Rough figures, taken from calculations and perturbed at random.

Method: approximate HSE; property: complex binding energy for (La_Ca–Va_F)^{•} from La_Ca^{•} + Va_F^{×} (positive = bound); structure: the La–vacancy complex (LaCa–VF) in cubic calcium difluoride; value: 0.01 eV.
The approximate HSE number for the migration barrier in all three dimensions of La interstitial migration in zinc-blende ZnSe (q=+3) is about 0.14 eV.
In approximate r2SCAN+rVV10 with HSE06 band edges, the CBO (film relative to the substrate) associated with orthorhombic strontium bismuth tantalate (100) covered by cubic cesium tellurium bromide (100) is about 0.4 eV.
The approximate PBE0 value of the complex binding energy for (Mg_Zn–F_i)^{•} from Mg_Zn^{×} + F_i^{•} (positive = bound) for the Mg–F complex (Mg_Zn–F_i) in indium gallium zinc oxide (InGaZnO4) (P2/m, chemically ordered alloy) (remark: Mg_Zn–F_i(+1) can rearrange into a lower defect; Mg_Zn–F_i can rearrange into a lower defect; the host may rearrange around Mg_Zn–F_i(+1); F_i(+1) can rearrange into a lower defect; F_i can rearrange into a lower defect) is 0.50 eV.
For reference, the approximate r2SCAN+rVV10 work of separation for rhombohedral RbNdO2(10-14) with a cubic aluminum phosphide (110) overlayer is about 1.5 J m-2.
The approximate r²SCAN data give the minimum energy found with respect to the nearest pair for charge -1 and defect–defect distance 4.24 Å for the F–Mg complex (FO–MgTi) in anatase titanium(IV) oxide as about 0.20 eV.
Based on approximate HSE, the complex binding energy for EF = Ev + Eg/2 (positive = bound) for the Al–H complex (Al_Si–H_i) in alpha-quartz silicon(IV) oxide is estimated at about 1.69 eV.
This section concerns C on N's site next to interstitial Ga in wurtzite GaN (P63mc), whose complex binding energy for neutral defects (positive = bound) in approximate HSE is 3.96 eV.
Approximate r²SCAN | the Si–Sn complex (SiGa–SnIn) in indium gallium zinc oxide (InGaZnO4) (P2/m, chemically ordered alloy) | minimum energy found with respect to the nearest pair for charge +2 and defect–defect distance 4.9 Å | -0.01 eV
The value we adopt for the approximate r²SCAN complex binding energy for (Va_Al–Va_N)′′ from Va_Al′′′ + Va_N^{•} (positive = bound) of an aluminum–nitrogen divacancy (VAl–VN) in wurtzite aluminium nitride (P63mc) (remark: v_Al can rearrange into a lower defect) is about 3.0 eV.
Approximate r²SCAN | substitutional B on Ge or Si sites at the Si0.5Ge0.5/Si(001) interface (1.69 x 10^14 cm^-2) (remark: the alloy is an ordered stand-in) | solute segregation energy ΔE_seg referenced to a bulk-like site in Si | -0.16 eV
If you need the (2-/4-) charge transition level above the VBM for an oxygen–zirconium divacancy (VO–VZr) in zirconium(IV) silicate (ZrSiO4) (I41/amd) (remark: v_O–v_Zr(-4) may not be converged), approximate HSE gives 4.51 eV.
If you need the bulk-to-interface segregation energy ΔE_seg (Si0.75Ge0.25 bulk reference) for the Si-on-Si0.75Ge0.25(001) heterojunction with Tl incorporated on an interfacial Ge or Si lattice site (1.66 x 10^14 cm^-2) (remark: the alloy is an ordered stand-in), approximate r²SCAN gives -0.01 eV.
